{"compound": "Nb3B2S (0001)", "space_group": "P6_3/mmc, No. 194", "method": "an ML model of the study of adsorption in HSE06+D4 (starting from r2SCAN's structures)", "HSE06-D4 Ead of H [eV]": -1.20}
{"compound": "Ta4AlCo4Sn3", "space_group": "R-3, No. 148", "method": "ML-r²SCAN", "remark": "without LO-TO splitting", "maximum zone-center phonon frequency (no LO-TO splitting) [cm-1]": 328}
{"compound": "TlPSe2S", "space_group": "Immm", "system": "(031) surface", "method": "ML-r2SCAN+rVV10", "γ_surf [J/m^2]": 0.24}
{"compound": "Cr(SH)S", "space_group": "Pnma, No. 62", "method": "ML-r²SCAN", "electron effective mass m* [m_e]": 1.27}
{"compound": "C17H18N2OS", "space_group": "P-1, No. 2", "system": "v_{O}", "method": "ML-DD-RSH-CAM", "remark": "further charges may be stable", "(+1/0) thermodynamic transition level above the valence band edge [eV]": 1.27}
{"compound": "UPdSi (11-20)", "space_group": "P6_3/mmc, No. 194", "method": "ML-r²SCAN", "work function [eV]": 3.83}
{"compound": "film of C40 TaGe2(10-11) on tetragonal TaP(001)", "method": "ML-r2SCAN+rVV10", "remark": "this method failed a lab check", "interface separation energy [J/m^2]": 4.14}
{"compound": "La4Ni3Sn2PI", "space_group": "P-6m2, No. 187", "method": "ML-r²SCAN", "modulus of elasticity in shear [GPa]": 28.8}
{"compound": "Sr2MgBiSb", "space_group": "Cmc2_1, No. 36", "system": "Al_{Mg}, in the growth that favours it most", "method": "ML-r2SCAN+rVV10 with HSE06 band edges", "remark": "further charges may be stable", "formation energy with the Fermi level at midgap [eV]": 0.34}
{"compound": "WNi4 on GaN(10-10)", "method": "ML-r2SCAN with HSE06 band edges", "remark": "this method failed a lab check", "electron Schottky barrier [eV]": 1.13}
{"compound": "RbLi8TlIn2Br18", "space_group": "Cmmm, No. 65", "method": "ML-HSE", "estimated band-gap energy [eV]": 2.40}
{"compound": "Zn5Se4S (10-10)", "space_group": "P3m1, No. 156", "method": "ML-r2SCAN+rVV10", "γ_surf [J/m^2]": 0.51}
{"compound": "CrVO3", "space_group": "R-3, No. 148", "method": "ML-r²SCAN", "ε(0)": 14.2}
{"compound": "amorphous B41Te23Se36", "method": "ML-r2SCAN+rVV10", "remark": "a learned potential made the glass", "formation energy [eV/atom]": -0.13}
{"compound": "NiBeGe2N4", "space_group": "I-4", "system": "Be vacancy", "method": "ML-HSE", "remark": "further charges may be stable", "(0/−1) thermodynamic transition level above the valence band edge [eV]": 0.74}
{"compound": "amorphous Si62B28Al10 oxynitride with 53% N", "method": "ML-r2SCAN+rVV10", "remark": "a learned potential made the glass", "gravimetric density [g/cc]": 2.56}
{"compound": "iron", "space_group": "Fm-3m, No. 225", "system": "dilute Mg dopant", "method": "ML-r²SCAN", "enthalpy of dissolution of the solute from its elemental form [eV]": 1.11}
{"compound": "Si1−xGex (x = 0.53125)/Si1−xGex (x = 0.0625) heterojunction, pseudomorphic on Si0.6875Ge0.3125(001)", "method": "ML-HSE06 with spin–orbit coupling", "remark": "this method failed a lab check", "VBO (Si0.46875Ge0.53125 relative to Si0.9375Ge0.0625) [eV]": 0.36}
{"compound": "Cu2NiS3 (021)", "space_group": "Cmmm, No. 65", "method": "ML-r2SCAN+D4", "γ_surf [J/m^2]": 0.56}
{"compound": "RuTeSe", "space_group": "Fdd2", "method": "ML-GGA-PBEsol", "bulk modulus K [GPa]": 130}
{"compound": "film of cubic Cs2SnCl6(110) on cubic PbTiO3(100), coincidence cell 2", "method": "ML-r2SCAN+rVV10", "remark": "this method failed a lab check", "interface separation energy [J/m^2]": 0.29}
{"compound": "NaCr2O4", "space_group": "Fd-3m", "method": "ML-r²SCAN", "enthalpy of formation [eV/atom]": -2.24}
{"compound": "CaYCo2N5", "space_group": "P4/nmm, No. 129", "system": "Co_Y–Y_Co double antisite, charge: 0", "method": "ML-r2SCAN+U", "defect formation energy E_form of a closely spaced antisite pair [eV]": 4.25}
{"compound": "PrGaBRh3", "space_group": "P6/mmm, No. 191", "method": "ML-r²SCAN", "modulus of elasticity in shear [GPa]": 82}